Learned estimates of DFT results for possibly hypothetical materials (not simulated directly).

Q: What does ML-DFT (r2SCAN) give for a (105)-oriented surface of Ni$_{3}$Co$_{4}$ (I4/mmm)?
A: The vacuum work function is 4.91 eV.